# Machine-learning estimates for real and hypothetical materials

We ran ML-r²SCAN+rVV10 on a-(TiO2)0.675(B2O3)0.274(HfO2)0.051 (remark: a learned potential made the glass) and found that its ρ is 3.40 g/cm³.
We ran ML-r²SCAN+rVV10 on a-Si0.76Ca0.11B0.07Zr0.06O0.95N0.61 (remark: a learned potential made the glass) and found that its ρ is 2.82 g/cm³.